Compound, Space group, Method, Electronic band gap at the r2SCAN+SOC level [eV]
KRbPdC4N4, "P21/c, No. 14", ML-r2SCAN with spin–orbit coupling, 3.7
Pb2ZnF6, "P42/ncm, No. 138", ML-r2SCAN with spin–orbit coupling, 4.4
Ba2NaGa2Hg2As5, "Cm, No. 8", ML-r2SCAN with spin–orbit coupling, 0.1
BaHCl2, "C2/m, No. 12", ML-r2SCAN with spin–orbit coupling, 5.7
MnBa3C7O3, "I-4c2, No. 120", ML-r2SCAN with spin–orbit coupling, 1.9
Au2Lu4O9, "Pbam, No. 55", ML-r2SCAN with spin–orbit coupling, 2.0
Cs2Na4Zr2O7, P21, ML-r2SCAN with spin–orbit coupling, 3.9
Li2Ag2MgF6, C2/m, ML-r2SCAN with spin–orbit coupling, 2.6
Sb4SeS5, "C2/m, No. 12", ML-r2SCAN with spin–orbit coupling, 0.4
Y2ScIn3Te6, "C2/m, No. 12", ML-r2SCAN with spin–orbit coupling, 0.0
RbBe2AsF2, "Cmcm, No. 63", ML-r2SCAN with spin–orbit coupling, 2.8
yttrium chloride, "R-3c, No. 167", ML-r2SCAN with spin–orbit coupling, 5.3
Cs4CdBr6, P4mm, ML-r2SCAN with spin–orbit coupling, 3.6
BaLaAgSe2S, Cmcm, ML-r2SCAN with spin–orbit coupling, 1.8
C16H13Cl4N, "P-1, No. 2", ML-r2SCAN with spin–orbit coupling, 3.2
Ge40H24Po2, "P-1, No. 2", ML-r2SCAN with spin–orbit coupling, 1.0
Si3GePb2Se8S4, P1, ML-r2SCAN with spin–orbit coupling, 1.5
Au31InS16, "R-3m, No. 166", ML-r2SCAN with spin–orbit coupling, 1.5
CaYH2Se2Cl3, "Pnma, No. 62", ML-r2SCAN with spin–orbit coupling, 3.1
TlH2NbO4, "P-1, No. 2", ML-r2SCAN with spin–orbit coupling, 3.4
NaRb3Mg2F8, "Pmn21, No. 31", ML-r2SCAN with spin–orbit coupling, 7.3
yavapaiite-type BaHf(PO4)2, -, ML-r2SCAN with spin–orbit coupling, 5.6
Rb3BeRh2IO5, "R-3c, No. 167", ML-r2SCAN with spin–orbit coupling, 1.5
Li4Bi2O5, "P-1, No. 2", ML-r2SCAN with spin–orbit coupling, 2.7
C22H4F10N4O2, "P-1, No. 2", ML-r2SCAN with spin–orbit coupling, 2.0
LaTa3Tl3In3Si9O33, "Pnnm, No. 58", ML-r2SCAN with spin–orbit coupling, 3.8
Rb2MoO2F4, "Ama2, No. 40", ML-r2SCAN with spin–orbit coupling, 3.9
TlMg3F7, C2/m, ML-r2SCAN with spin–orbit coupling, 4.9
CaPt(PO4)2, C2/c, ML-r2SCAN with spin–orbit coupling, 2.1
Ag15C21Br2NO15, P-1, ML-r2SCAN with spin–orbit coupling, 1.4
Zr(SO3)2, "P21/c, No. 14", ML-r2SCAN with spin–orbit coupling, 3.8
In4GeRu6Se10S9, "Cm, No. 8", ML-r2SCAN with spin–orbit coupling, 0.5